Estimates from a network trained on simulations (not calculations):

[ML-r2SCAN with HSE06's shift] amorphous Ta94Ti6 oxide (remark: a learned potential made the glass; this method failed a lab check): estimated Tauc gap = 4.6 eV
[ML-r2SCAN with HSE06's shift] amorphous In20As3Se77 (remark: a learned potential made the glass; this method failed a lab check): estimated Tauc gap = 1.3 eV
[ML-r2SCAN with HSE06's shift] amorphous Mo67As20La13 oxide (remark: a learned potential made the glass; this method failed a lab check): estimated Tauc gap = 4.1 eV
[ML-r2SCAN with HSE06's shift] amorphous Ta0.61Hf0.2Al0.13W0.06Ox (remark: a learned potential made the glass; this method failed a lab check): estimated Tauc gap = 4.5 eV